A fitted model's guesses:

Crystal, Symmetry, Theory, Heat of formation [eV/atom]
MgS16Sn4Zn7, #41, ML-r2SCAN, -0.78
Sc15MnC8, R3m, ML-r2SCAN, -0.46